Estimated by a model fitted to DFT

surrogate r2SCAN+rVV10 run on P63/mmc Dy(0001) on Fd-3m YPt2(110) finished: work of separation W_sep = 3.55 J/m2
surrogate r2SCAN+rVV10 run on Ta(110) (Im-3m) covered by V₃S(101) (I-42m) finished: work of separation W_sep = 4.2 J/m2
surrogate r2SCAN+rVV10 run on Ir₂Si(001) (Pnma) covered by LaS(100) (Fm-3m) finished: work of separation W_sep = 2.86 J/m2
surrogate r2SCAN+rVV10 run on R-3m LiPb(10-11) on P42/n Zr3Ge(100) finished: work of separation W_sep = 2.12 J/m2
surrogate r2SCAN+rVV10 run on RbTmS₂(10-11) (R-3m) covered by TiGe₂(111) (Fddd) (remark: this method failed a lab check: work of separation) finished: work of separation W_sep = 0.56 J/m2
surrogate r2SCAN+rVV10 run on PrMg(110) (Pm-3m) covered by PaIr₃(111) (Pm-3m) finished: work of separation W_sep = 3.24 J/m2
surrogate r2SCAN+rVV10 run on GaSe(0001) (P6₃/mmc) covered by InTe(111) (Fm-3m) (remark: this method failed a lab check: work of separation) finished: work of separation W_sep = 0.25 J/m2
surrogate r2SCAN+rVV10 run on Fm-3m NdTe(100) on Pm-3m HoTl(111) finished: work of separation W_sep = 1.25 J/m2
surrogate r2SCAN+rVV10 run on IrGe(001) (Pnma) covered by VRh₃(110) (Pm-3m) finished: work of separation W_sep = 3.9 J/m2
surrogate r2SCAN+rVV10 run on BaAg₂(112) (Imma) covered by Pd₂Si(10-10) (P-62m) finished: work of separation W_sep = 2.17 J/m2
surrogate r2SCAN+rVV10 run on I4/mcm Ir3Si(001) on P213 RuGe(100) (remark: this method failed a lab check: work of separation) finished: work of separation W_sep = 4.01 J/m2
surrogate r2SCAN+rVV10 run on WC(10-10) (P-6m2) covered by RuO₂(101) (P4₂/mnm) finished: work of separation W_sep = 2.8 J/m2
surrogate r2SCAN+rVV10 run on TiB₂(10-11) (P6/mmm) covered by VN(100) (Fm-3m) finished: work of separation W_sep = 2.41 J/m2
surrogate r2SCAN+rVV10 run on Au(111) on W₂B(101) (remark: this method has passed no lab check, and failed one on pairs that react) finished: work of separation W_sep = 3.27 J/m2
surrogate r2SCAN+rVV10 run on ZnO(11-20) (P6₃mc) covered by ZnGeN₂(010) (Pna2₁) finished: work of separation W_sep = 3.21 J/m2
surrogate r2SCAN+rVV10 run on Pm-3n Nb3Au(100) on Fd-3m MgIn2S4(100) (remark: this method failed a lab check: work of separation) finished: work of separation W_sep = 2.87 J/m2
surrogate r2SCAN+rVV10 run on LaRhO₃(110) (Pnma) covered by Sr₄P₂O(101) (I4/mmm) finished: work of separation W_sep = 1.82 J/m2
surrogate r2SCAN+rVV10 run on RuAl₂(001) (Fddd) covered by CoSn(0001) (P6/mmm) (remark: this method failed a lab check: work of separation) finished: work of separation W_sep = 4.13 J/m2
surrogate r2SCAN+rVV10 run on PrAlO₃(01-12) (R-3c) covered by CaMoO₄(001) (I4₁/a) finished: work of separation W_sep = 1.5 J/m2
surrogate r2SCAN+rVV10 run on Ga(010) on CaO(110) (rock salt structure) (remark: this method failed a lab check: a work of adhesion's change between two substrates) finished: work of separation W_sep = 1.52 J/m2
surrogate r2SCAN+rVV10 run on Ca₄As₂O(001) (I4/mmm) covered by Sr₃SiO(010) (Pnma) finished: work of separation W_sep = 0.89 J/m2
surrogate r2SCAN+rVV10 run on BaS₃(001) (P-42₁m) covered by TaNi₂(001) (I4/mmm) (remark: this method failed a lab check: work of separation) finished: work of separation W_sep = 3.06 J/m2
surrogate r2SCAN+rVV10 run on C(111) (Fd-3m) covered by HfRu(111) (Pm-3m) (remark: this method failed a lab check: work of separation) finished: work of separation W_sep = 6.29 J/m2
surrogate r2SCAN+rVV10 run on I-42d CuInS2(110) on P-43m Cu3NbS4(110) finished: work of separation W_sep = 0.79 J/m2